Estimates for ideal, clean interfaces

With ML-predicted r²SCAN+rVV10, we obtain for Fm-3m HoS(100) on I-4 ZnAl2Te4(100) (remark: this method failed a lab check: work of separation) a work of separation W$_{sep}$ of 0.46 J/m².
With ML-predicted r²SCAN+rVV10, we obtain for LaMg (110) (Pm$\bar{3}$m) on LaRh$_2$ (110) (Fd$\bar{3}$m) a work of separation W$_{sep}$ of 2.93 J/m².